These calculated values have been blurred a little, so none is exact.

The value we adopt for the approximate r²SCAN segregation energy E_seg from the In0.5Ga0.5P interior of substitutional Cd on the Al, Ga or In site at the In0.5Al0.5P/In0.5Ga0.5P(001) heterointerface (0.78×10¹⁴ per cm²) is about 0.0 eV.
This section concerns F as an interstitial at the interface of Si0.5Ge0.5 on Si(110) (0.6×10¹⁴ per cm²) (remark: the alloy is an ordered stand-in), whose segregation energy E_seg from the Si0.5Ge0.5 interior in approximate r²SCAN is 0.0 eV.
For Cu as an interstitial at the interface of Al0.5Ga0.5As on GaAs(001) (0.78×10¹⁴ per cm²), the approximate r²SCAN segregation energy E_seg from the GaAs interior is -0.22 eV.
If you need the segregation energy relative to bulk silicon for Ga in place of Ge or Si at the interface of Si0.75Ge0.25 on Si(001) (0.84×10¹⁴ per cm²) (remark: the alloy is an ordered stand-in), approximate r²SCAN gives -0.07 eV.
We consider the O-on-As substitutional defect at the interface of Al0.25Ga0.75As on (001)-oriented GaAs (1.56×10¹⁴ per cm²), for which the approximate r²SCAN segregation energy E_seg from the GaAs interior is -0.60 eV.
The predicted segregation energy relative to bulk germanium for interstitial O at the Ge/Si0.25Ge0.75(001) interface (1.59×10¹⁴ per cm²) (remark: the alloy is an ordered stand-in), using approximate HSE, is -1.81 eV.
Q: What is the approximate HSE segregation energy E_seg from the In0.25Ga0.75As interior for Be_Ga or Be_In at the In0.25Ga0.75As/GaAs(001) interface (1.56×10¹⁴ per cm²)? A: 0.0 eV.
What does approximate HSE give for the segregation energy E_seg from the In0.5Ga0.5P interior of Sb in place of P at the interface of In0.5Al0.5P on In0.5Ga0.5P(001) (1.55×10¹⁴ per cm²)? about 0.03 eV.
In this work, the segregation energy E_seg from the GaN interior for the As-on-N substitutional defect at the interface of In0.25Ga0.75N on (0001)-oriented GaN (2.85×10¹⁴ per cm²) at the approximate HSE level is about -0.45 eV.
Estimated segregation energy relative to bulk silicon for Al in place of Ge or Si at the interface of Si0.75Ge0.25 on Si(001) (1.69×10¹⁴ per cm²) (remark: the alloy is an ordered stand-in) (approximate r²SCAN): about -0.12 eV.
The approximate r²SCAN functional places the segregation energy E_seg from the InP interior for Te_As or Te_P at the In0.5Al0.5As/InP(001) interface (0.72×10¹⁴ per cm²) at about 0.03 eV.
Q: What is the approximate r²SCAN segregation energy E_seg from the InP interior for Ge_Al or Ge_In at the In0.5Al0.5As/InP(001) interface (0.72×10¹⁴ per cm²)? A: about -0.08 eV.
Approximate r²SCAN predicts the segregation energy relative to bulk silicon for arsenic occupying Ge or Si lattice sites at the interface of Si0.75Ge0.25 on (110)-oriented silicon (1.19×10¹⁴ per cm²) (remark: the alloy is an ordered stand-in) to be 0.00 eV.
The entry for substitutional Zn on Ge or Si sites at the Si0.5Ge0.5/Ge(001) interface (0.78×10¹⁴ per cm²) (remark: the alloy is an ordered stand-in) records the approximate r²SCAN segregation energy E_seg from the Si0.5Ge0.5 interior as about -0.33 eV.
Turning to interstitial Br at the Si0.5Ge0.5/Ge(001) interface (0.78×10¹⁴ per cm²) (remark: the alloy is an ordered stand-in), the approximate r²SCAN segregation energy relative to bulk germanium amounts to about -0.14 eV.
The approximate r²SCAN data give the segregation energy E_seg from the In0.5Ga0.5P interior for Al_Ga or Al_In at the In0.5Ga0.5P/GaAs(001) interface (1.56×10¹⁴ per cm²) as about 0.00 eV.
The approximate HSE functional places the segregation energy E_seg from the GaAs interior for Te in place of As at the interface of AlAs on GaAs(001) (1.56×10¹⁴ per cm²) at 0.1 eV.
For the segregation energy relative to bulk germanium of substitutional Ga on Ge or Si sites at the Ge/Si(111) interface (1.95×10¹⁴ per cm²), approximate r²SCAN yields about 0.04 eV.
